Estimated by a model fitted to DFT

Task: estimate the ML-predicted r²SCAN+rVV10 result for NiSb2(010) [Pnnm]/RbAlF4(001) [P4/mbm] (remark: this method failed a lab check: work of separation).
Answer: work of interfacial separation 0.15 J/m^2

Task: estimate the ML-predicted r²SCAN+rVV10 result for YB2(10-11) [P6/mmm]/Pt(100) [Fm-3m].
Answer: work of interfacial separation 4.61 J/m^2

Task: estimate the ML-predicted r²SCAN+rVV10 result for a Zn(0001) coating on WO3(−101) (remark: this method failed a lab check: a work of adhesion's change between two substrates).
Answer: work of separation (WoS) 0.68 J/m^2

Q: What does ML-predicted r²SCAN+rVV10 give for ZnO(0001)A [P6_3mc]/AlN(0001)A [P6_3mc]?
A: The work of interfacial separation is 3.3 J/m^2.

Task: estimate the ML-predicted r²SCAN+rVV10 result for Ba3Nb2O8(01-12) [R-3m]/SrP(10-10) [P-62m].
Answer: work of interfacial separation 1.04 J/m^2

Task: estimate the ML-predicted r²SCAN+rVV10 result for SnO2(110) [P4_2/mnm]/RuAl2(111) [Fddd].
Answer: work of interfacial separation 2.5 J/m^2

Q: What does ML-predicted r²SCAN+rVV10 give for NbB2(11-20) [P6/mmm]/Ni2B(211) [I4/mcm]?
A: The work of interfacial separation is 4.39 J/m^2.

Q: What does ML-predicted r²SCAN+rVV10 give for ZnS(110) [F-43m]/LaOF(001) [P4/nmm]?
A: The work of interfacial separation is 0.94 J/m^2.

Q: What does ML-predicted r²SCAN+rVV10 give for Pm-3m MgPd(110) on P4/mbm Mo3B2(110)?
A: The work of interfacial separation is 3.83 J/m^2.

Q: What does ML-predicted r²SCAN+rVV10 give for Ta2O5(110) [C2/c]/LaTaO4(011) [P2_1/c]?
A: The work of interfacial separation is 1.17 J/m^2.

Task: estimate the ML-predicted r²SCAN+rVV10 result for SrMg2Sb2(0001) [P-3m1]/Ge(110) [Fd-3m].
Answer: work of interfacial separation 0.92 J/m^2

Task: estimate the ML-predicted r²SCAN+rVV10 result for NbAu2(11-20) [P6/mmm]/GaGeTe(0001) [R-3m] (remark: this method failed a lab check: work of separation).
Answer: work of interfacial separation 0.97 J/m^2

Task: estimate the ML-predicted r²SCAN+rVV10 result for I4/mcm V5Si3(100) on P212121 KAs(001) (remark: this method failed a lab check: work of separation).
Answer: work of interfacial separation 1.4 J/m^2

Task: estimate the ML-predicted r²SCAN+rVV10 result for Rh(110) [Fm-3m]/Ba2ZnN2(101) [I4/mmm] (remark: this method failed a lab check: work of separation).
Answer: work of interfacial separation 2 J/m^2

Q: What does ML-predicted r²SCAN+rVV10 give for ThSe(100) [Fm-3m]/LaSb(100) [Fm-3m]?
A: The work of interfacial separation is 0.73 J/m^2.

Task: estimate the ML-predicted r²SCAN+rVV10 result for NbB(010) [Cmcm]/TiAl(101) [P4/mmm].
Answer: work of interfacial separation 4.02 J/m^2